# Surrogate-model predictions for materials that may not exist

We ran ML-r2SCAN on a neutral vacancy on the Hf sublattice in ScHf3Pd4Sn4 intermetallic in P-43m (Hf-rich chemical potentials) and found that its formation energy is 3.05 eV.

When a neutral vacancy on the Co sublattice in Co3GaC (cobalt gallium carbide) in Pm-3m (Co-rich chemical potentials) is calculated with ML-r2SCAN, the formation energy is 0.60 eV.

We ran ML-r2SCAN on a neutral vacancy on the S sublattice in NiCr7S8 (nickel chromium sulfide) in P4/mmm (S-rich chemical potentials) and found that its formation energy is 2.90 eV.

We ran ML-r2SCAN on a neutral Ta vacancy in Ta6C5 in C2/m (Ta-rich) and found that its formation energy is 3.44 eV.

When a neutral vacancy on the O sublattice in LiCa3Ni8O16 (lithium calcium nickel oxide) in Pm (O-rich chemical potentials) is calculated with ML-r2SCAN, the formation energy is 1.39 eV.

We ran ML-r2SCAN+rVV10 on a neutral vacancy on the Se sublattice in ordered Mg0.25Zn0.75Se in P-4m2 (Se-rich chemical potentials) and found that its formation energy is 3.98 eV.

We ran ML-r2SCAN on a neutral vacancy on the vanadium sublattice in VBe2 intermetallic in P6_222 (V-rich chemical potentials) and found that its formation energy is 3.20 eV.

We ran ML-r2SCAN on a neutral vacancy on the O sublattice in As2 O6 Sn1 in P-31m (O-rich chemical potentials) and found that its formation energy is 3.19 eV.